Estimates, from a fitted model

For each compound: ML-estimated elastic constant C44 [GPa]; ML-estimated volume per atom V₀ [Å³]
HoCr9Mo3 74 13.94
La0.52Gd0.48 [R-3m] 18 34.9
NaH0.08F0.92 25 12.49
Na9Sb2As2P3 15 24.9
S0.99Te0.01 7.5 25.9
ReZn2 [P6_3/mmc] 80 14.42
LuAl2SiRh2 80 15.81
PbMg0.63Nb0.37O3 [Pm-3m] 68 12.95
Bi0.91Sb0.09 15 34.7
LiBeCl3 9 20.5
Tb2Ti2S7 44 19.76
La6Ga2Co3O15 71 12.70
Ta0.65W0.35 90 17.24
Cu6GeO4(SO4) 33 12.18
nickel dihydride 78 5.85
PbMg0.52Nb0.48O3 72 12.95
CPt [Fm-3m] 66 11.62
Fe2Ge 50 12.34
W3Si 140 14.74
NbTaV 44 16.82
scandium bromide 6.5 30.5
Cs3YbF6 14 22.9
Cs3NaCr2O8 12 19.13
Fe2.925Ca0.081Mg0.069Ga1.14Al0.76Si3O12 70 10.18